Surrogate-model predictions for materials that may not exist

Ga11In4Sc18Sr2P3 (space group #123) | ML-r2SCAN | formation energy per atom -0.8 eV/atom
YRuGa2 (space group P21/m), (101) surface | ML-r2SCAN | electron work function 3.5 eV
Fe4CdMgO8 (space group #160), evaluated at temperature T = 300 K | ML-r2SCAN+U | κL (isotopically pure) 9 W/(m K)
Pt3Sn(111) on BaF2(110) (fluorite structure) | ML-r2SCAN+rVV10 (remark: this method failed a lab check) | interfacial work of separation 0.5 J m-2
80.7ZrO2·13.6Y2O3·5.7SiO2 glass | ML-r2SCAN with HSE06's shift (remark: a learned potential made the glass; this method failed a lab check) | predicted Tauc optical gap 5.2 eV
BiScS3 (space group #11) | ML-r2SCAN+rVV10 | average lattice thermal conductivity κL at room temperature without isotope scattering (Boltzmann transport equation, r2SCAN) 3 W/(m K)
Pt3Fe/ZrO2 gate stack | ML-r2SCAN (remark: a learned potential made the glass; this method failed a lab check) | effective work function of the metal on the dielectric 5.0 eV
ordered ZnTe0.2S0.8 (space group #160) | ML-r2SCAN | high-frequency dielectric constant ε∞ 6.1
lead titanate (space group #38), O vacancy diffusion, ion charge: -2, path: the easiest | ML-HSE06 on a learned potential's paths | E_mig 0.5 eV
Mo2AlGdCaO7 (space group #5) | ML-HSE06 | predicted E_gap 2.7 eV
64GeO2·36PbO glass | ML-r2SCAN+rVV10 (remark: a learned potential made the glass) | ΔE_form -1.6 eV/atom
90.1SnO2·4.7Ga2O3·5.2HfO2 glass | ML-r2SCAN+rVV10 (remark: a learned potential made the glass) | ΔE_form -1.8 eV/atom
Al3Co2 (001) surface (space group #139) | ML-RPBE | DFT (RPBE) adsorption energy for C* 2.4 eV
SrPt2SnGe (space group P4/nmm), (102) surface | ML-r2SCAN | E_ads(N) from r2SCAN 0.7 eV
CrCaSe4 (space group #141) | ML-r2SCAN | electron band mass 0.8 m₀
monolayer antimonene on Au(110) | ML-r2SCAN+rVV10 with HSE06 band edges (remark: this method failed a lab check) | ΦBn 0.7 eV